Machine-learning estimates, not calculations

[ML-predicted hybrid DFT (HSE06)] wurtzite ZnO in P63mc, Ag on Zn's site next to Re on Zn's site (remark: shallow levels aren't counted): transition level above valence band (+2/+1) = 1.59 eV
[ML-hybrid DFT (HSE06)] rhombohedral perovskite LaAlO3, Li_{Al}-Si_{La} complex (remark: shallow levels aren't counted): transition level above valence band (0/-1) = 1.01 eV